Estimates, from a fitted model

# ML-estimated energy gap [electron volts]
NaLa0.95Tb0.05O2 is 5.14
In1.9Ga0.1AgS3.5 is 1.96
AgCa3PS6 is 2.89
Eu7PO12 is 2.64
CsRbSiB3HO8 is 6.53
GaGeP is 1.57
Au3Bi4Y3 is 0.12
Mg0.2Ni0.8O (Fm-3m) is 3.94
Mn2SiS3Te is 2.40
Te2SeN2O10 is 3.43
Fe4VN12 is 1.42
BaLaCuSe3 is 2.09
Y3K3Ge7Se20 is 2.04
GdTe2O5 is 3.74
GaAs0.57Sb0.43 is 0.78
Bi2N2O11Se is 3.73